Task: estimate the ML-r2SCAN meta-GGA result for TiTaS(110) surface in P4/nmm.
Answer: electron work function 4.03 eV